Predictions of a model fitted to DFT for possibly hypothetical materials (not calculations).

ML-r2SCAN meta-GGA run on Ba8Rh3Mo2 (Cmmm) finished: C_abs/V of a small sphere in water (400–700 nm) = 20 μm²/μm³
ML-r2SCAN meta-GGA run on AlPtSi₂ (Cmcm) finished: C_abs/V of a small sphere in water (400–700 nm) = 10 μm²/μm³